Estimates, from a fitted model

For each compound: ML-estimated Young modulus [GPa]; ML-estimated average atomic volume [Å³]; ML-estimated thermal conductivity [W/(m K)]
Ta$_{4}$C$_{2.58}$Ru$_{0.1}$ is 390 12.63 24.8
Ta$_{5}$In$_{3}$ is 160 19.18 10.0
Ti$_{3}$Si$_{0.66}$Ge$_{0.34}$C$_{2}$ [P6$_{3}$/mmc] is 320 12.06 33.2
ErNbO4 is 170 12.15 2.92
HfTaTiNbReC$_{5}$ [Fm$\bar{3}$m] is 470 11.09 14.7
ZrNi$_{4}$As$_{2}$ is 180 13.32 7.2
NbCoGe [Pnma] is 280 14.13 6.9
F$_{5}$Fe is 27 13.26 1.92
Ca$_{2}$CoFeN$_{2}$ is 130 15.19 5.6
CeMg0.105Cd0.595Sb2 [P4/nmm] is 75 28.3 1.36
Nd$_{4}$Cr$_{0.6}$Mn$_{0.95}$Rh$_{1.25}$Ge$_{4}$ is 110 21.3 1.68
Ho$_{2.37}$La$_{0.63}$NbO$_{7}$ is 190 13.47 0.89
NaSi$_{0.74}$Ge$_{0.26}$ is 32 24.2 1.37
Hf$_{0.83}$V$_{0.17}$C is 440 12.05 20.7
BeSe$_{0.99}$S$_{0.01}$ is 130 17.05 62
Nb$_{0.98}$Cr$_{2.02}$ is 210 14.12 26.6